Learned estimates of DFT results for real and hypothetical materials (not first-principles results):

Formula  Functional  Remark  φ$_{Bn}$ [eV]
arsenic(01-12)/monolayer antimony telluride contact  ML-r2SCAN+rVV10 with HSE06 band edges  this method failed a lab check  -0.04
tin(100)/monolayer germanium selenide contact  ML-r2SCAN+rVV10 with HSE06 band edges  this method failed a lab check  0.90
rhodium ditelluride/monolayer MoSSe (Se side down) contact  ML-r2SCAN+rVV10 with HSE06 band edges  this method failed a lab check  1.19
niobium carbide (100)/monolayer α-In$_{2}$Se$_{3}$ (octahedral indium down) contact  ML-r2SCAN+rVV10 with HSE06 band edges  this method failed a lab check  -0.53
scandium(0001)/monolayer molybdenum ditelluride contact  ML-r2SCAN+rVV10 with HSE06 band edges  this method failed a lab check  0.60
cadmium(0001)/monolayer molybdenum disulfide contact  ML-r2SCAN+rVV10 with HSE06 band edges  this method failed a lab check  0.23
AuIn$_{2}$(111)/monolayer tin disulfide contact  ML-r2SCAN+rVV10 with HSE06 band edges  this method failed a lab check  0.18
monolayer BiOCl on Os(0001)  ML-r2SCAN+rVV10 with HSE06 band edges  this method failed a lab check  -0.11
iridium ditelluride/monolayer MoSi$_{2}$N$_{4}$ contact  ML-r2SCAN+rVV10 with HSE06 band edges  this method failed a lab check  1.37
nickel disilicide (111)/monolayer MoSi$_{2}$N$_{4}$ contact  ML-r2SCAN+rVV10 with HSE06 band edges  this method failed a lab check  0.83
iron(110)/monolayer indium monoselenide contact  ML-r2SCAN+rVV10 with HSE06 band edges  this method failed a lab check  0.65
bismuth(0001)/monolayer zirconium nitride chloride contact  ML-r2SCAN+rVV10 with HSE06 band edges  this method failed a lab check  0.19
tantalum diselenide/monolayer gallium(II) sulfide contact  ML-r2SCAN+rVV10 with HSE06 band edges  this method failed a lab check  1.95
silver(111)/monolayer h-BN contact  ML-r2SCAN+rVV10 with HSE06 band edges  this method failed a lab check  2.67
zirconium silicon selenide/monolayer palladium diselenide contact  ML-r2SCAN+rVV10 with HSE06 band edges  this method failed a lab check  1.24
aluminum(111)/monolayer WSSe (S side down) contact  ML-r2SCAN+rVV10 with HSE06 band edges  this method failed a lab check  0.38